Estimates for ideal, clean interfaces

At the surrogate r2SCAN+rVV10 level, Pmc2$_1$ AlGaN$_2$ (010) [wurtzite (10-10)] covered by Fm-3m HfN (100) (remark: this method failed a lab check: work of separation) shows a work of interfacial separation of 2.64 J/m^2. At the surrogate r2SCAN+rVV10 level, Au(111) on LaScO3(100) (orthorhombic perovskite structure) (remark: this method failed a lab check: a work of adhesion's change between two substrates) shows a work of separation (WoS) of 0.93 J/m^2. At the surrogate r2SCAN+rVV10 level, P2$_1$/m PbTi$_3$O$_7$ (101) covered by Pm-3n Cr$_3$Si (110) (remark: this method failed a lab check: work of separation) shows a work of interfacial separation of 1.95 J/m^2. According to surrogate r2SCAN+rVV10, Pm-3m BaSnO$_3$ (100) covered by P4$_2$/mnm V$_8$N (110) (remark: this method failed a lab check: work of separation) has a work of interfacial separation of 3.55 J/m^2. At the surrogate r2SCAN+rVV10 level, P4/mmm CoPt (100) covered by P6$_3$/mcm Hf$_5$Ge$_3$ (0001) shows a work of interfacial separation of 4.1 J/m^2. At the surrogate r2SCAN+rVV10 level, I4/mcm CoSn2(100) on Pm-3m NbIr3(110) shows a work of interfacial separation of 3.55 J/m^2. At the surrogate r2SCAN+rVV10 level, Fd-3m Gd$_2$Sn$_2$O$_7$ (110) covered by Pm-3m NbO (100) (remark: this method failed a lab check: work of separation) shows a work of interfacial separation of 1.89 J/m^2. According to surrogate r2SCAN+rVV10, Pa-3 RuS$_2$ (100) covered by Fm-3m Cu (100) (remark: this method failed a lab check: work of separation) has a work of interfacial separation of 1.94 J/m^2. At the surrogate r2SCAN+rVV10 level, P6$_3$/mmc Co (10-10) covered by Pm-3m HoRh (110) shows a work of interfacial separation of 3.36 J/m^2. At the surrogate r2SCAN+rVV10 level, F-43m GaAs (110) covered by Fm-3m TaN (100) (remark: this method failed a lab check: work of separation) shows a work of interfacial separation of 1.21 J/m^2. According to surrogate r2SCAN+rVV10, Fm-3m ErAs(100) on P4/nmm CaHI(001) (remark: this method failed a lab check: work of separation) has a work of interfacial separation of 0.43 J/m^2. According to surrogate r2SCAN+rVV10, I4/mmm Bi$_2$O$_2$Se (101) covered by P6$_3$/mmc Zr$_3$Al$_3$C$_5$ (0001) (remark: this method failed a lab check: work of separation) has a work of interfacial separation of 2.04 J/m^2.